Rough figures, taken from calculations and perturbed at random.

Method: approximate hybrid DFT (HSE06); property: segregation energy relative to bulk germanium; structure: Tl_Ge or Tl_Si at the Ge/Si(111) interface (1.95·10¹⁴ at./cm²); value: 0.02 eV.
Turning to AuZn on SiGe(110) (remark: this method failed its lab check), the approximate r2SCAN with HSE06 band edges hole barrier height amounts to about 0.46 eV.
For diffusion of the Sb_{Si}-V_{Si} complex in cubic C1 Si1 (F4̄3m, No. 216, 3C, q=0, unpaired electrons: 1), the approximate DFT (r2SCAN) energy of the highest-lying transition state in which the impurity atom moves is 3.8 eV.
The electron barrier height shift that approximate r2SCAN (VASP, unrelaxed) assigns to As for Si in plane 1 (site 3, with 4 Ti and 2 Si as neighbours) at a contact of amorphous Ti0.50Si0.50 on Si, sample 14 is 0.0 eV.
Result for the cubic VN (100)/tetragonal TiAl (110) interface, approximate r2SCAN+rVV10 level, work of interfacial separation: about 2.8 J m⁻².
In the case of Sb for Si in the film (site 1, with 1 Ti and 3 Si as neighbours) at a contact of amorphous Ti0.50Si0.50 on Si, sample 10, the segregation energy E_seg from the bulk from approximate r2SCAN (Ansatz, unrelaxed, k points: 2, spin orbit: False) is about -0.6 eV.
The approximate r2SCAN (VASP, relaxed) result for the electron barrier height shift of the Se dopant occupying Si site 2 in the film of an a-Ti₀.₅₀(Si,Ge)0.50-on-Si₀.₅Ge₀.₅ contact (coordination 5 Ti + 2 Ge + 1 Si, sample 22) is about 0.20 eV.
Approximate DFT (r2SCAN) unrelaxed work of separation for largely disordered Pb3Mg on amorphous Al2O3 with 2 O/nm² between them (remark: a learned potential made the glass): about 2.42 J m⁻².
Q: What is the approximate r2SCAN+rVV10 with HSE06 band edges conduction-band offset (top layer minus the bottom layer) for the GaGeTe/GeSe vdW heterojunction? A: about -0.64 eV.
The predicted most negative segregation energy for W in Cu at 400 K, using approximate DFT (r2SCAN), is -0.67 eV.
Method: approximate r2SCAN+rVV10 with HSE06 band edges; property: conduction-band offset (film minus the substrate); structure: trigonal Te (101̄0) deposited on hexagonal MoSe₂ (0001); value: -0.38 eV.
